| Crystal | Symmetry | Case | Functional | Remark | Ionization energy [eV] |
|---|---|---|---|---|---|
| CoS4Sc2 (100) surface | Fd-3m | - | ML-r2SCAN+rVV10 | - | 5.83 |
| Ge5Lu4S15Sc6Se10 (10-2) surface | C2/m | - | ML-r2SCAN+rVV10 | - | 6.00 |
| F9PTeTiZr (010) surface | P-1 | - | ML-r2SCAN | - | 6.64 |
| MoO7Po2 (010) surface | Pmn21 | - | ML-r2SCAN | - | 7.98 |
| rubidium metaphosphate (120) surface | Pbcm | - | ML-r2SCAN+rVV10 | - | 6.35 |
| calcium thiogallate (100) surface | I-4 | - | ML-r2SCAN | - | 6.52 |
| Ho2O2Se (01-11) surface | P-3m1 | - | ML-r2SCAN | 4f levels left out | 4.98 |
| CsRbZrS3 | P21/c | (100) surface | ML-r2SCAN | - | 3.68 |
| Ra2CuO2Br | R-3m | (10-14) surface | ML-r2SCAN+U+rVV10 | - | 3.65 |
| zinc selenide (10-12) surface | P6222 | - | ML-r2SCAN+rVV10 | - | 5.89 |
| As3Ga5Te3 (10-1) surface | P21 | - | ML-r2SCAN+rVV10 | - | 5.21 |
| potassium selenate (31-1) surface | C2/m | - | ML-r2SCAN+rVV10 | - | 6.65 |
| F8O5Y6 (001) surface | P1 | - | ML-r2SCAN | - | 6.60 |
| Ca2O4Ti (110) surface | P4122 | - | ML-r2SCAN | - | 5.17 |
| calcium nitride (10-10) surface | P63/mmc | - | ML-r2SCAN | - | 2.39 |
| barium oxide (0001) surface | P63/mmc | - | ML-r2SCAN | - | 3.09 |
| Co2H2O3 (001) surface | Cmmm | - | ML-r2SCAN | - | 3.23 |
| BiIn3S6 | P21/m | (10-2) surface | ML-r2SCAN+rVV10 | - | 6.08 |
| O10Tc2Ti3 (102) surface | I-42m | - | ML-r2SCAN+U | - | 6.05 |
| Na3LuF6 | R3 | (0001) surface | ML-r2SCAN | - | 7.35 |
| O6SiTi2 (001) surface | C2 | - | ML-PBEsol | - | 8.31 |
| CuF6LiNi (110) surface | P42nm | - | ML-r2SCAN | - | 8.32 |
| CsCuHfSe3 (100) surface | Pnma | - | ML-r2SCAN | - | 1.64 |
| Mg2NiTe2 (100) surface | I-42d | - | ML-r2SCAN+rVV10 | - | 4.32 |
| CaS4Zn3 (100) surface | P-421m | - | ML-r2SCAN | - | 5.99 |
| Ba9Mg3Ge3O16 | P-3 | (0001) surface | ML-r2SCAN | - | 2.73 |
| Br3GaO9 (10-10) surface | P63 | - | ML-r2SCAN | - | 8.13 |
| BaCaGdBiO6 | Pc | (010) surface | ML-r2SCAN | - | 5.51 |
| BeCaGeN4Si (010) surface | Pc | - | ML-r2SCAN | - | 4.60 |
| Ba2GeS4 (103) surface | Pnma | - | ML-r2SCAN+rVV10 | - | 5.15 |
| Cl6Cs2LiTm (100) surface | Fm-3m | - | ML-r2SCAN | 4f levels left out | 6.56 |
| CsS3ScZn (11-23) surface | R3m | - | ML-r2SCAN+rVV10 | - | 4.75 |